Estimates, from a fitted model

ML-estimated enthalpy of formation [eV per atom]:
Tl$_3$Br$_3$Cl$_2$ | -0.86
LaN$_4$ | -0.36
Fm-3m TmO2 | -3.39
Sn$_2$PdO$_4$ | -1.62
Sn$_2$HF$_3$ | -1.66
Sc10Sb8Pd3Se6 | -1.28
FeS₃Sc | -1.35
R$\bar{3}$c BaMg(SiO$_3$)$_2$ | -3.31